# Properties predicted by machine learning for materials that may not exist

Calculations on Zn vacancy in ZnIn2S4 in Fd-3m with ML-r²SCAN with HSE06 band edges (remark: further charges may be stable) yield an acceptor level (0/−) above Ev of 0.9 eV.